README: all listed values are machine-learned estimates of what the stated method would give and should not be cited as calculations or measurements. Some random noise has been added.

For the molybdenum(110)/tantalum nitride (001) (rock salt structure) stack with P impurities at 4.2e14 cm⁻² between the layers (remark: not checked against measurements), the ML-r²SCAN relaxed adhesion energy (work per area to split the interface, minimized over which surface keeps the impurity) is 2.16 J m-2.
ML-r²SCAN puts the relaxed film-substrate work of separation for an overlayer of iridium(001) on titanium nitride (001) (rock salt type) with 3.7e14 H atoms per square centimetre at the buried interface (remark: not checked against measurements) at 1.59 J m-2.
Note that the ML-r²SCAN+rVV10 work of separation (relaxed separated slabs minus the joined interface, per unit area, with the impurity on its preferred side) for titanium nitride (001)/zirconia(-111) (baddeleyite structure) with B at an areal density of 10.1 nm^-2 between film and substrate (remark: this method failed a lab check: a work of adhesion's change between two substrates) is about 1.59 J m-2.
If you need the work of separation (relaxed separated slabs minus the joined interface, per unit area, with the impurity on its preferred side) for yttrium oxyfluoride (0001) (rhombohedral oxyfluoride type) coated with bismuth(0001), with 2.7e14 atoms/cm² of F at the boundary (remark: this method failed a lab check: a work of adhesion's change between two substrates), ML-r²SCAN+rVV10 gives 0.46 J m-2.
Question: For calcium fluoride (111) (fluorite type) covered first with 11.2 B atoms per square nanometre and then with nickel(001) (remark: not checked against measurements), what is the work of separation after relaxation in ML-r²SCAN? Answer: about 0.2 J m-2.
For a system consisting of antimony(0001)/Si-terminated pentatungsten trisilicide (110) (W5Si3 type) with 7.5e14 Cl atoms per square centimetre between film and substrate (remark: this method has passed no lab check, and failed one on pairs that react), the ML-r²SCAN+rVV10 work of separation (relaxed separated slabs minus the joined interface, per unit area, with the impurity on its preferred side) is 0.8 J m-2.
For reference, the ML-r²SCAN relaxed interfacial work of separation for zinc(0001) in contact with Ti-terminated Ti2AlC(0001) (211 MAX type) across an interface containing 1.8 F atoms per square nanometre (remark: not checked against measurements) is 2.3 J m-2.
For an overlayer of gallium(010) on zirconium carbide (001) (rock salt type) with 8.0e14 atoms/cm² of P at the buried interface (remark: not checked against measurements), ML-r²SCAN gives the interfacial work of separation (both surfaces relaxed, impurity retained by the one that binds it more strongly) as 0.7 J m-2.
Based on ML-r²SCAN+rVV10, the relaxed separation work for a layer of titanium aluminide (101) on a substrate of PtCoO2(01-12) (delafossite type) with N at an areal density of 2.2 nm^-2 sandwiched between them (remark: this method has passed no lab check, and failed one on pairs that react) is estimated at about 3.52 J m-2.
For a layer of copper(111) on a substrate of lithium niobate (11-20) (lithium niobate type) with B at an areal density of 3.7 nm^-2 sandwiched between them (remark: not checked against measurements), the separation energy per unit area (after relaxation, impurity kept on the side that minimizes the energy) expected from ML-r²SCAN is about 0.90 J m-2.
The separation energy per unit area (after relaxation, impurity kept on the side that minimizes the energy) for CuPd(110) bonded to zinc gallate (001) (spinel type) with N at a dose of 8.7e14 cm^-2 in between (remark: not checked against measurements), according to ML-r²SCAN, is about 0.4 J m-2.
At the ML-r²SCAN+rVV10 level, the work of separation (relaxed separated slabs minus the joined interface, per unit area, with the impurity on its preferred side) for the indium(101)/hafnium oxide (001) (tetragonal zirconia structure) interface after the addition of a sheet density of 5.0e14 F atoms per cm² (remark: this method failed a lab check: a work of adhesion's change between two substrates) is 1.3 J m-2.
The relaxed adhesion energy (work per area to split the interface, minimized over which surface keeps the impurity) obtained with ML-r²SCAN+rVV10 for bismuth(0001) on Mo-terminated molybdenum diboride (0001) (rhombohedral molybdenum diboride type) with a sheet density of 1.3e15 S atoms per cm² where the two meet (remark: this method has passed no lab check, and failed one on pairs that react) is 0.5 J m-2.
For antimony(0001) on Nb-terminated niobium diboride (0001) (aluminium diboride type) with 1.1e15 atoms/cm² of Cl between them (remark: this method has passed no lab check, and failed one on pairs that react), ML-r²SCAN+rVV10 gives the interfacial work of separation (both surfaces relaxed, impurity retained by the one that binds it more strongly) as about 0.35 J m-2.
Evaluating the relaxed adhesion energy (work per area to split the interface, minimized over which surface keeps the impurity) for palladium(001) bonded to zirconia(-111) (baddeleyite structure) with 1.0e15 atoms/cm² of C in between (remark: not checked against measurements) with ML-r²SCAN gives 0.4 J m-2.
